Estimates, from a fitted model

For each compound: ML-estimated elastic constant C44 [GPa]; ML-estimated enthalpy of formation [eV/at.]; ML-estimated thermal conductivity [W m⁻¹ K⁻¹]
ZnCsF₃ 22.3, -2.86, 2.0
O0.94Se0.06 3.61, 0.09, 1.8
Fe₂.₇₈Au₁.₂₂ 74, 0.08, 31
Fe₀.₆₉Cu₀.₃₁ 80, 0.10, 52
Ta0.85Nb0.15N0.94 201, -1.21, 42
Pb₂Bi₂O₇ 59, -1.11, 1.7
Cr₀.₀₉₁In₀.₈₁₉S₂ 15.2, -0.56, 1.6
Fe₃Sb₇ 55, -0.08, 3.7
ZrTe₂O₈ 100, -1.79, 5.6
SrCuN₂O₆ 20.5, -1.10, 1.7
K₂SBr₆ 9.4, -0.91, 0.71
CdN₂ 20.0, 0.29, 6.4
Al₄Be₆C₃O₁₈ 68, -2.76, 7.9
Be₂Lu₂GeO₇ 81, -3.18, 4.7
MnGeCu₂ 69, -0.07, 24
Ru₇Eu₃ 40.5, -0.10, 13